Machine-learning estimates, not calculations

We ran ML-predicted r²SCAN+rVV10 on CaS(100) with a HoHg(100) overlayer (remark: this method failed a lab check: work of separation) and found that its interface separation energy is 1 J m⁻². When TiO2(112) (I41/amd) with a SrHg(110) overlayer is calculated with ML-predicted r²SCAN+rVV10 (remark: this method failed a lab check: work of separation), the interface separation energy is 1.2 J m⁻². We ran ML-predicted r²SCAN+rVV10 on Nb(110) on CoSi(001) (FeSi structure) (remark: this method has passed no lab check, and failed one on pairs that react) and found that its work of interfacial separation per unit area is 4.3 J m⁻². We ran ML-predicted r²SCAN+rVV10 on SmRh(111) with a Cr2AlC(0001) overlayer and found that its interface separation energy is 3.8 J m⁻². When RbLaSe2(10-14) with a NaCl(110) overlayer is calculated with ML-predicted r²SCAN+rVV10, the interface separation energy is 0.3 J m⁻². When Imma BaAg2(011) on P-62m Pt2Ge(11-21) is calculated with ML-predicted r²SCAN+rVV10, the interface separation energy is 1.9 J m⁻². When AlAs(110) with a La2Pd2O5(100) overlayer is calculated with ML-predicted r²SCAN+rVV10, the interface separation energy is 1.5 J m⁻². We ran ML-predicted r²SCAN+rVV10 on cubic ZrO2(110) with a BaI2(001) overlayer and found that its interface separation energy is 0.6 J m⁻². We ran ML-predicted r²SCAN+rVV10 on GdAlO3(100) with a Sr3GeO(100) overlayer and found that its interface separation energy is 0.9 J m⁻². We ran ML-predicted r²SCAN+rVV10 on SrMg2Bi2(0001) with a Ta(100) overlayer (remark: this method failed a lab check: work of separation) and found that its interface separation energy is 1.8 J m⁻². When a TiN(001)/Ti5Si3(10−10) stack is calculated with ML-predicted r²SCAN+rVV10 (remark: this method has passed no lab check, and failed one on pairs that react), the work of interfacial separation per unit area is 1.9 J m⁻². When Mg(0001) with a NbIr3(100) overlayer is calculated with ML-predicted r²SCAN+rVV10, the interface separation energy is 3.9 J m⁻². We ran ML-predicted r²SCAN+rVV10 on K2Se(110) with a Nb2AlC(0001) overlayer (remark: this method failed a lab check: work of separation) and found that its interface separation energy is 1.3 J m⁻². When NaYS2(10-14) with a LiAlSi(110) overlayer is calculated with ML-predicted r²SCAN+rVV10, the interface separation energy is 0.7 J m⁻². When fcc Co(111) with a TiRu(100) overlayer is calculated with ML-predicted r²SCAN+rVV10, the interface separation energy is 4.6 J m⁻². When P63/mmc Er(0001) on F-43m ZnTe(110) is calculated with ML-predicted r²SCAN+rVV10 (remark: this method failed a lab check: work of separation), the interface separation energy is 1.9 J m⁻².